Surrogate-model predictions

compound  functional  remark  result
cubic CoAl (100) on a tetragonal BaTe$_{3}$ (001) substrate  ML-estimated r²SCAN+rVV10  this method failed a lab check: work of separation  interface separation energy 2.76 J/m^2
film of Cd (0001) on TiAl-terminated Ti$_{3}$AlN (111)  ML-estimated r²SCAN+rVV10  this method has passed no lab check, and failed one on pairs that react  work of interfacial separation per unit area 2.18 J/m^2
orthorhombic SrSn (010) on a tetragonal RuO$_{2}$ (110) substrate  ML-estimated r²SCAN+rVV10  -  interface separation energy 2.02 J/m^2
rhombohedral MgPdF$_{6}$ (11$\bar{2}$0) on a cubic NaF (100) substrate  ML-estimated r²SCAN+rVV10  -  interface separation energy 0.31 J/m^2
cubic NiAl (111) on a monoclinic Nb$_{6}$C$_{5}$ (110) substrate  ML-estimated r²SCAN+rVV10  -  interface separation energy 4.09 J/m^2
rhombohedral RbLuS$_{2}$ (10$\bar{1}$1) on a rhombohedral Cs$_{2}$O (10$\bar{1}$4) substrate  ML-estimated r²SCAN+rVV10  -  interface separation energy 0.4 J/m^2
Ni(001) on HfGeO4(112) (scheelite structure)  ML-estimated r²SCAN+rVV10  this method failed a lab check: a work of adhesion's change between two substrates  work of interfacial separation per unit area 2.19 J/m^2
cubic Cu (100) on a tetragonal Nb$_{5}$Si$_{3}$ (100) substrate  ML-estimated r²SCAN+rVV10  -  interface separation energy 3.64 J/m^2
rhombohedral LaAlO$_{3}$ (11$\bar{2}$0) on a cubic TbNiSb (110) substrate  ML-estimated r²SCAN+rVV10  -  interface separation energy 1.49 J/m^2
6H SiC (0001)A on a hexagonal AlN (0001)B substrate  ML-estimated r²SCAN+rVV10  -  interface separation energy 7.04 J/m^2
cubic Na (110) on a cubic K (111) substrate  ML-estimated r²SCAN+rVV10  -  interface separation energy 0.29 J/m^2
cubic Ir$_{3}$Ge$_{7}$ (110) on a cubic KI (110) substrate  ML-estimated r²SCAN+rVV10  this method failed a lab check: work of separation  interface separation energy 0.52 J/m^2
Au(001) on Al-ended Ta2AlC(0001) (211 MAX structure)  ML-estimated r²SCAN+rVV10  this method has passed no lab check, and failed one on pairs that react  work of interfacial separation per unit area 3.46 J/m^2
hexagonal AlTi$_{4}$N$_{3}$ (0001) on a cubic YPt$_{2}$ (110) substrate  ML-estimated r²SCAN+rVV10  -  interface separation energy 4.38 J/m^2
Fm-3m Ir(100) on Pm-3m KMgH3(110)  ML-estimated r²SCAN+rVV10  this method failed a lab check: work of separation  interface separation energy 2.37 J/m^2
C2/m Ga2O3(100) on P63/mmc BaNiO3(10-10)  ML-estimated r²SCAN+rVV10  -  interface separation energy 0.89 J/m^2